# Values estimated by a neural network (not calculations)

compound; space group; theory; vibrational free energy (298 K) [meV/atom]
ordered Sr0.25Ca0.5Ba0.25F2; P-1, no. 2; ML-r²SCAN; 1
Ni2Rh2O5; C2/m, no. 12; ML-r²SCAN+U; 44